Surrogate-model predictions

## orthorhombic Si2N2O, diffusing Ta interstitials with charge +1
ML-predicted r2SCAN results
migration enthalpy: 0.99 eV

## ceria (CeO2) (space group Fm-3m), complex of Ga in place of one Ce atom and Re replacing a Ce atom
surrogate HSE06 results
remark: shallow levels aren't counted
CBM-referenced depth of ε(+4/+3): 3.08 eV

## wurtzite GaN, C occupying one N site next to the Mn interstitial
ML-estimated HSE06 results
remark: shallow levels aren't counted
transition level below conduction band (+2/+1): 1.94 eV

## polar orthorhombic HfO2 (space group Pca21), nearest-neighbor pair of a Cu_i interstitial and C at an O site
estimated HSE06 results
binding energy (positive if they attract) (Fermi level at the conduction band's bottom): 0.31 eV

## C (space group Fd-3m), Au_C-Zn_C pair
estimated HSE06 results
remark: shallow levels aren't counted
depth of the -1/-2 level below the CBM: 1.61 eV

## GeO2 (space group P42/mnm), nitrogen migration by the interstitial mechanism, rutile, charge -3
ML-r2SCAN results
rate-limiting migration barrier: 1.69 eV

## CaF2 (space group Fm-3m), Al on Ca's site next to Nb on Ca's site
surrogate HSE06 results
binding energy (Fermi level at the conduction band's bottom): 0.53 eV

## beta-Si3N4 (space group P63/m), nearest-neighbour configuration of the O_N substitutional defect and a single S atom replacing N
ML-estimated HSE06 results
equilibrium binding energy at the conduction band's bottom: -0.32 eV

## GaAs (space group F-43m), Si_As-V_As pair, q = -2, zinc-blende
estimated r2SCAN results
long-range migration barrier: 2.75 eV

## silicon, Au in place of one Si atom next to Pd replacing a Si atom
surrogate HSE06 results
equilibrium binding energy at mid-gap: 1.51 eV

## bixbyite In2O3, one Si atom in place of a host O atom and S substituting for O on neighbouring sites
surrogate HSE06 results
charge-conserving binding energy for S_O(0) + Si_O(0) → S_O–Si_O(0): 0.97 eV

## Cu2O, +1 state of diffusing Mo interstitials, cuprite
ML-r2SCAN results
kinetic barrier to long-range diffusion: 0.74 eV

## zinc-blende ZnTe, interstitially diffusing H with charge -1
ML-predicted r2SCAN results
activation energy for migration: 0.81 eV

## hafnon, HfSiO4, Sb substituting for Hf and the Be_Si substitutional defect side by side
ML-predicted HSE06 results
remark: shallow levels aren't counted
thermodynamic +2/+1 level above the valence band: 0.22 eV

## HfZrO4 (space group Pc), Lu_Zr substitution paired with Mg in place of one Hf atom, an ordered alloy
estimated HSE06 results
fixed-charge binding energy (q = 0): 0.92 eV

## α-Al2O3 (space group R-3c), Fe_Al-Zn_Al pair
ML-HSE06 results
stabilization energy of the pair in Fe_Al(-2) + Zn_Al(-1) → Fe_Al–Zn_Al(-3): -0.78 eV

## 4H-SiC, Cl on C's site next to N on C's site
ML-estimated HSE06 results
energy lowering upon pairing, Cl_C(-1) + N_C(+1) → Cl_C–N_C(0): 0.79 eV

## SnO2 (space group P42/mnm), Fe atom at an interstitial site [+1], rutile
surrogate r2SCAN results
migration barrier: 0.23 eV

## monoclinic ZrO2, complex of Re on the Zr site and a Li interstitial
ML-predicted HSE06 results
charge-neutral pair binding energy: 0.82 eV

## crystalline InGaZnO4, with Ga and Zn ordered in rows, substitutional Mg on the Zn site directly beside one Sr atom in place of a host Ga atom
estimated HSE06 results
fixed-charge binding energy (q = +1): 0.06 eV

## TiC, W on C moving with a neighbouring V_C, rock-salt
ML-predicted r2SCAN results
migration barrier: 4.56 eV

## zinc-blende InP, In-site Ba with an adjacent In vacancy [-4]
estimated r2SCAN results
rate-limiting migration barrier: 2.06 eV

## wurtzite AlN, one Si atom in place of a host Al atom paired with a single W atom replacing Al at nearest-neighbour distance
estimated HSE06 results
binding energy for all-neutral constituents: 1.45 eV

## anatase TiO2, Sc occupying one Ti site with the Fe-on-Ti substitution as its nearest neighbour
ML-predicted HSE06 results
remark: shallow levels aren't counted
thermodynamic +1/0 level above the valence band: 0.93 eV